Estimated by a model fitted to DFT

| crystal | functional | work of separation [J/m²] |
|---|---|---|
| Pm-3n W(100) on P63/mmc Ti(10-11) | estimated r2SCAN+rVV10 | 5.5 |
| orthorhombic KNbO3(100)/orthorhombic RbO(001) interface | estimated r2SCAN+rVV10 | 0.2 |
| Fm-3m Co(100) on Fm-3m ScAs(100) | estimated r2SCAN+rVV10 | 2.4 |
| monoclinic HfSe3(001)/PuBr3-type DyCl3(021) interface | estimated r2SCAN+rVV10 | 0.1 |